Calculated results with some random noise added

calcium fluoride (CaF2) [Fm-3m], Na_Ca-Y_Ca pair; approximate HSE06 hybrid DFT; pair binding energy for neutral pair from neutral constituents (energy cost of separating the pair) 8.29 eV
baddeleyite-type hafnia, H_i-O_i pair; approximate HSE06 hybrid DFT; pair binding energy for (H_i-O_i)[2+] from H_i[+] + O_i[+] (energy cost of separating the pair) -0.01 eV
monoclinic ZrO2 [P21/c], C on O's site next to Sc on Zr's site; approximate HSE06 hybrid DFT; pair binding energy for (C_O-Sc_Zr)[3−] from C_O[2−] + Sc_Zr[−] (energy cost of separating the pair) -0.51 eV
zinc-blende gallium(III) arsenide [F-43m], S_As-S_As pair; approximate HSE06 hybrid DFT; pair binding energy for EF = Ev + Eg/2 (energy cost of separating the pair) -0.19 eV